To the reader: each result here is what a machine-learned model estimates the named functional would give, not a calculation or measurement. Some random noise has been added.

As for the ErAu (relaxed from COD 1510124)/Si(111) heterointerface hosting Li at an interstitial site (remark: an idealized interface), the energy of segregation (dopant at the optimal interface site minus dopant in the semiconductor) with ML-predicted r2SCAN comes out at -0.3 eV.
ML-predicted r2SCAN | Er3Si5 (AlB2 type with ordered vacancies) on Si(110) with Sb on a host lattice site at the interface (remark: an idealized interface) | segregation energy (dopant energy at the best interface site minus that inside the semiconductor) | -1.3 eV
ML-predicted r2SCAN+rVV10 predicts the relaxed adhesion energy (work per area to split the interface, minimized over which surface keeps the impurity) for Au(111) on VSi2(0001) (C40 structure) with F at 11.3 atoms per nm² trapped beneath the film (remark: this method has passed no lab check, and failed one on pairs that react) to be 0.4 J/m².
Q: What is the ML-predicted HSE06 neutral-state binding energy for silicon containing an extra Co atom between lattice sites and Cr substituting for Si as nearest neighbours? A: 1.9 eV.
Note on one Au atom in an interstitial position located at the SiGe(001)/Os boundary (remark: an idealized interface): bulk-to-interface transfer energy (dopant energy at the best interface site minus that in the semiconductor) with ML-predicted r2SCAN is -2.1 eV.
The ML-predicted r2SCAN number for the bulk-to-interface transfer energy (dopant energy at the best interface site minus that in the semiconductor) of a single Zr interstitial located at the Si(001)/Cu2As boundary (remark: an idealized interface) is -2.6 eV.
In the ML-predicted HSE06 description of a single C atom replacing Si paired with one Ba atom in place of a host Si atom at nearest-neighbour distance in silicon (remark: all defects neutral), the defect-defect binding energy is 1.2 eV.
ML-predicted r2SCAN relaxed work of separation (impurity left on the energetically preferred surface) for Au(111) bonded to Mo-ended Mo3Si(001) (A15 structure) with Cl at 5.6 atoms per nm² in between (remark: not checked against measurements): 0.13 J/m².
For a complex of the Sc interstitial and La on the Sn sublattice at nearest-neighbour separation in litharge-type SnO, the binding energy (cost of moving the two defects far apart, all species neutral) expected from ML-predicted HSE06 is 0.7 eV.
If you need the interfacial segregation energy for Ge on the Si sublattice sitting between the Zr5Si3 film and the Si(111) surface (remark: an idealized interface), ML-predicted r2SCAN gives -0.1 eV.
For Ba(110)/tungsten carbide-type MoC(10-10) with 1.67 ML of C between film and substrate (remark: this method has passed no lab check, and failed one on pairs that react), the ML-predicted r2SCAN+rVV10 work of separation (relaxed separated slabs minus the joined interface, per unit area, with the impurity on its preferred side) is 2.39 J/m².
Estimated defect-pair binding energy (all species neutral, positive for attraction) for the nearest-neighbour pair of the Cr-on-Si substitution and the Fe_Ge substitutional defect in SiGe (ML-predicted HSE06): about 1.2 eV.
With ML-predicted HSE06, the pairwise binding energy for the first-neighbour pair formed by As occupying one O site and Ge substituting for Ti in TiO2 (I41/amd) (remark: all defects neutral) is 0.59 eV.
